Estimated by a model fitted to DFT

| crystal | space group | case | method | remark | result |
|---|---|---|---|---|---|
| wurtzite ZnO | P63mc | C_O-Y_Zn complex | ML-estimated HSE06 | shallow levels aren't counted | E(+4/+3) − E_VBM 0.12 eV |
| diamond cubic Si | - | Pd on the Si site paired with an extra, interstitial Cu atom | ML-predicted HSE06 | shallow levels aren't counted | ε(+1/0) above the valence band maximum 0.48 eV |
| wurtzite AlN | - | nearest-neighbor pair of Cd on the Al site and C replacing a N atom | ML-HSE06 | shallow levels aren't counted | energy of the -1/-2 transition above the valence band top 3.02 eV |
| bulk 2H-MoS2 | - | C_S-Ga_S pair | surrogate HSE06 | shallow levels aren't counted | 0/-1 level, VBM-referenced 0.76 eV |